Machine-learning estimates, not calculations

fcc Pt (100) on top of rhombohedral KLaO2 (0001) by surrogate r²SCAN+rVV10 (remark: this method failed a lab check: work of separation) -> interface separation energy 0.69 J m⁻²
SiC (11−20) (4H type)–RuAl (110) interface by surrogate r²SCAN+rVV10 (remark: this method failed its lab check) -> work of interfacial separation per unit area 3.56 J m⁻²
Pm-3m PrCd(111) on R-3c Al2O3(0001) by surrogate r²SCAN+rVV10 (remark: this method failed a lab check: work of separation) -> interface separation energy 2 J m⁻²
Pm-3m HfIr3(110) on Pnnm CaBr2(010) by surrogate r²SCAN+rVV10 (remark: this method failed a lab check: work of separation) -> interface separation energy 0.84 J m⁻²
tetragonal Mo5Ge3 (110) on top of D022 NbGa3 (101) by surrogate r²SCAN+rVV10 -> interface separation energy 3.54 J m⁻²
orthorhombic CsCuO (110) on top of trigonal CaI2 (0001) by surrogate r²SCAN+rVV10 -> interface separation energy 0.16 J m⁻²
B2 TiTc (110) on top of B2 HoMg (110) by surrogate r²SCAN+rVV10 -> interface separation energy 3.09 J m⁻²
Im-3m W(110) on P63/mmc MoSe2(0001) by surrogate r²SCAN+rVV10 (remark: this method failed a lab check: work of separation) -> interface separation energy 1.17 J m⁻²
rhombohedral Bi (0001) on top of trigonal Pd3P2S8 (0001) by surrogate r²SCAN+rVV10 (remark: this method failed a lab check: work of separation) -> interface separation energy 0.15 J m⁻²
cubic Ir (110) on top of face-centered cubic Ni (111) by surrogate r²SCAN+rVV10 -> interface separation energy 4.67 J m⁻²
trigonal TiTe2 (0001) on top of B2 TiRe (110) by surrogate r²SCAN+rVV10 -> interface separation energy 2 J m⁻²
tetragonal MnIr (101) on top of MAX-phase Ti2AlN (0001) by surrogate r²SCAN+rVV10 -> interface separation energy 4.93 J m⁻²
P6/mmm MgB2(10-11) on Fm-3m Mg2Si(111) by surrogate r²SCAN+rVV10 (remark: this method failed a lab check: work of separation) -> interface separation energy 1.07 J m⁻²
tetragonal ZnF2 (100) on top of cubic CaTe (100) by surrogate r²SCAN+rVV10 -> interface separation energy 0.63 J m⁻²
Pnma Ni2Ge(001) on F-43m GaN(110) by surrogate r²SCAN+rVV10 (remark: this method failed a lab check: work of separation) -> interface separation energy 2.31 J m⁻²
orthorhombic Zr3AlN (001) on top of orthorhombic Y4C5 (010) by surrogate r²SCAN+rVV10 -> interface separation energy 3.14 J m⁻²
α-Ti3AlC2 (0001) on top of orthorhombic Rb2Se3 (010) by surrogate r²SCAN+rVV10 (remark: this method failed a lab check: work of separation) -> interface separation energy 2.02 J m⁻²
cubic V3Sn (100) on top of cubic ScAl3 (110) by surrogate r²SCAN+rVV10 -> interface separation energy 3.03 J m⁻²
fcc Cu (100) on top of hexagonal ZnS (10-10) [4H polytype] by surrogate r²SCAN+rVV10 (remark: this method failed a lab check: work of separation) -> interface separation energy 1.35 J m⁻²
cubic PrB6 (111) on top of hexagonal MoN (11-20) by surrogate r²SCAN+rVV10 -> interface separation energy 2.77 J m⁻²
Pd(111) on W5Si3(101) (W5Si3 structure) by surrogate r²SCAN+rVV10 (remark: this method has passed no lab check, and failed one on pairs that react) -> work of interfacial separation per unit area 4.65 J m⁻²
Cmcm HfSi2(001) on R-3m BaTiF6(10-10) by surrogate r²SCAN+rVV10 (remark: this method failed a lab check: work of separation) -> interface separation energy 0.68 J m⁻²
α-Ti2Se (010) on top of rhombohedral Al4C3 (0001) by surrogate r²SCAN+rVV10 (remark: this method failed a lab check: work of separation) -> interface separation energy 1.78 J m⁻²
Zr-terminated orthorhombic perovskite-structured SrZrO3 (010)–CoAl (110) interface by surrogate r²SCAN+rVV10 (remark: this method failed a lab check: a work of adhesion's change between two substrates) -> work of interfacial separation per unit area 1.32 J m⁻²
hexagonal Hf (10-10) on top of orthorhombic ScSi (010) by surrogate r²SCAN+rVV10 -> interface separation energy 2.6 J m⁻²
β-W (100) on top of marcasite-type NiSb2 (110) by surrogate r²SCAN+rVV10 -> interface separation energy 3.75 J m⁻²
orthorhombic Ag2GeS3 (110) on top of orthorhombic SnS (100) by surrogate r²SCAN+rVV10 -> interface separation energy 0.31 J m⁻²
hexagonal Ta2GaC (0001) on top of hexagonal YB2 (10-11) by surrogate r²SCAN+rVV10 -> interface separation energy 3.47 J m⁻²
Fm-3m RbH(110) on F-43m AlAs(110) by surrogate r²SCAN+rVV10 -> interface separation energy 1.22 J m⁻²
tetragonal V3B2 (110) on top of hexagonal Ti2GaC (0001) by surrogate r²SCAN+rVV10 -> interface separation energy 5.42 J m⁻²
P6/mmm LaCu2(10-11) on Pmmn Cu3Sn(001) by surrogate r²SCAN+rVV10 -> interface separation energy 2.21 J m⁻²
rhombohedral Ni3S2 (01-12) on top of orthorhombic Al2TiO5 (010) by surrogate r²SCAN+rVV10 (remark: this method failed a lab check: work of separation) -> interface separation energy 0.96 J m⁻²